Estimated by a model fitted to DFT

Within ML-estimated r2SCAN+rVV10, a film of orthorhombic FeB(210) on trigonal La₂O₂S(011̄1) (remark: this method failed a lab check: work of separation) is found to have a work of separation of 1.01 J/m².
a film of α-Bi₂Ti₄O₁₁(201̄) on rhombohedral YOF(0001) was studied in ML-estimated r2SCAN+rVV10, where its work of separation equals 0.47 J/m².
Within ML-estimated r2SCAN+rVV10, a film of rhombohedral Bi₂Te₃(0001) on cubic PbS(111) is found to have a work of separation of 0.28 J/m².
Y(0001) on Si3N4(0001) (β-silicon nitride structure) was studied in ML-estimated r2SCAN+rVV10 (remark: this method failed its lab check), where its work of separation equals 3.11 J/m².
Within ML-estimated r2SCAN+rVV10, a film of trigonal CaZn₂As₂(0001) on rhombohedral Al₂O₃(0001) is found to have a work of separation of 1.03 J/m².
Within ML-estimated r2SCAN+rVV10, a film of fcc Au(110) on cubic Pd₁₆S₇(110) is found to have a work of separation of 2.45 J/m².
Within ML-estimated r2SCAN+rVV10, a film of cubic HfRu(110) on hexagonal BaAgSb(101̄2) (remark: this method failed a lab check: work of separation) is found to have a work of separation of 1.96 J/m².
a film of cubic Ge(100) on cubic MnSe(100) was studied in ML-estimated r2SCAN+rVV10, where its work of separation equals 0.97 J/m².
Cd(0001) deposited on Nb₂C(011̄2) was studied in ML-estimated r2SCAN+rVV10 (remark: this method has passed no lab check, and failed one on pairs that react), where its work of separation equals 2.44 J/m².
Within ML-estimated r2SCAN+rVV10, a film of orthorhombic MgB₄(001) on tetragonal Si₃Ge(110) [diamond structure (100)] is found to have a work of separation of 2.44 J/m².
Within ML-estimated r2SCAN+rVV10, P3121 GaPO4(0001) on Pnma Sr2Si(010) is found to have a work of separation of 2.73 J/m².
a film of orthorhombic Y₄C₅(010) on tetragonal Ti₅Te₄(100) was studied in ML-estimated r2SCAN+rVV10, where its work of separation equals 1.28 J/m².